Output of a DFT surrogate for real and hypothetical materials:

HfO$_2$/CoMn interface, interfacial oxygen 2 nm⁻² by ML-DFT-r2SCAN (remark: a learned potential made the glass) => unrelaxed work of separation 2.6 J/m^2